Surrogate-model predictions

Q: What does ML-predicted HSE06 give for Sn on Hf's site next to interstitial F in HfO2 (space group Pca21) (remark: shallow levels aren't counted)?
A: The E(0/-1) − E_VBM is 1.2 eV.

Q: What does ML-predicted HSE06 give for N on O's site next to Si on Sn's site in litharge-type SnO (remark: shallow levels aren't counted)?
A: The transition level above valence band (+1/0) is 0.2 eV.